- melt-quenched amorphous Si₂₄.₅Na₇.₈P₃.₃Ba₁.₅O₆₂.₈: ML-r2SCAN with HSE06's shift (remark: a learned potential made the glass; this method failed a lab check) n(633 nm) 1.488
- melt-quenched amorphous La₁₇.₈Hf₁₃.₄Ti₅.₁O₆₃.₇: ML-r2SCAN with HSE06's shift (remark: a learned potential made the glass; this method failed a lab check) n(633 nm) 2.087
- melt-quenched amorphous In₁₉.₉Al₈.₁Mg₇.₇Sn₄.₉O₅₉.₄: ML-r2SCAN with HSE06's shift (remark: a learned potential made the glass; this method failed a lab check) n(633 nm) 1.958
- melt-quenched amorphous Ga₃₄.₄Sn₄.₇O₆₀.₉: ML-r2SCAN with HSE06's shift (remark: a learned potential made the glass; this method failed a lab check) n(633 nm) 1.923
- melt-quenched amorphous Al₂₈.₇Mg₅.₉P₄.₇O₆₀.₇: ML-r2SCAN with HSE06's shift (remark: a learned potential made the glass; this method failed a lab check) n(633 nm) 1.635
- amorphous Sn52In48 oxide: ML-r2SCAN with HSE06's shift (remark: a learned potential made the glass; this method failed a lab check) n(633 nm) 2.108
- amorphous Si70Ta30 oxynitride with 28% N: ML-r2SCAN with HSE06's shift (remark: a learned potential made the glass; this method failed a lab check) n(633 nm) 1.859
- melt-quenched amorphous Mg₁₈.₆Zn₁₃.₅Ga₁₀.₂Y₄.₂O₅₃.₆: ML-r2SCAN with HSE06's shift (remark: a learned potential made the glass; this method failed a lab check) n(633 nm) 1.863
- melt-quenched amorphous Zr₁₈.₅Si₁₃.₄Y₁.₇O₆₆.₄: ML-r2SCAN with HSE06's shift (remark: a learned potential made the glass; this method failed a lab check) n(633 nm) 1.897
- melt-quenched amorphous Zr₂₂.₈Al₁₇.₉O₃₂.₆N₂₆.₇: ML-r2SCAN with HSE06's shift (remark: a learned potential made the glass; this method failed a lab check) n(633 nm) 2.317
- melt-quenched amorphous Pb₃₀Ca₁₁.₆Y₆.₈O₅₁.₇: ML-r2SCAN with HSE06's shift (remark: a learned potential made the glass; this method failed a lab check) n(633 nm) 2.275
- melt-quenched amorphous Al₃₀.₉Ba₁₁.₄O₅₇.₇: ML-r2SCAN with HSE06's shift (remark: a learned potential made the glass; this method failed a lab check) n(633 nm) 1.688
- amorphous Ta52Si48 oxide: ML-r2SCAN with HSE06's shift (remark: a learned potential made the glass; this method failed a lab check) n(633 nm) 1.785
- amorphous Lu57Ti36Zr7 oxide: ML-r2SCAN with HSE06's shift (remark: a learned potential made the glass; this method failed a lab check) n(633 nm) 2.124
- melt-quenched amorphous Si₂₀Nb₈.₁Ca₅.₈O₆₆.₁: ML-r2SCAN with HSE06's shift (remark: a learned potential made the glass; this method failed a lab check) n(633 nm) 1.692
- melt-quenched amorphous SiNOH (atomic ratio Si:N:O:H = 47:34:7:12, density 2.140 g/cm³): ML-r2SCAN with HSE06's shift (remark: a learned potential made the glass; this method failed a lab check) n(633 nm) 2.264
- melt-quenched amorphous B₂₀.₆Al₉.₃Si₅.₈Y₃.₁O₆₁.₂: ML-r2SCAN with HSE06's shift (remark: a learned potential made the glass; this method failed a lab check) n(633 nm) 1.560
- amorphous Sc51Hf40Fe9 oxide: ML-r2SCAN with HSE06's shift (remark: a learned potential made the glass; this method failed a lab check) n(633 nm) 2.099
- melt-quenched amorphous Hf₃₃.₁Al₅O₃₈.₄N₂₃.₅: ML-r2SCAN with HSE06's shift (remark: a learned potential made the glass; this method failed a lab check) n(633 nm) 2.342
- melt-quenched amorphous Nb₂₅.₁Ti₄.₁O₇₀.₈: ML-r2SCAN with HSE06's shift (remark: a learned potential made the glass; this method failed a lab check) n(633 nm) 2.179
- melt-quenched amorphous Si₂₆.₅Ca₈.₅Mg₁.₈O₆₃.₂: ML-r2SCAN with HSE06's shift (remark: a learned potential made the glass; this method failed a lab check) n(633 nm) 1.554
- melt-quenched amorphous Si₂₁.₂Ba₁₁.₄Ta₆.₇O₄₁.₃N₁₉.₄: ML-r2SCAN with HSE06's shift (remark: a learned potential made the glass; this method failed a lab check) n(633 nm) 1.852
- amorphous Al61As39 oxide: ML-r2SCAN with HSE06's shift (remark: a learned potential made the glass; this method failed a lab check) n(633 nm) 1.724
- melt-quenched amorphous Ge₁₇.₁Al₁₁Si₅.₃B₂.₁O₆₄.₅: ML-r2SCAN with HSE06's shift (remark: a learned potential made the glass; this method failed a lab check) n(633 nm) 1.620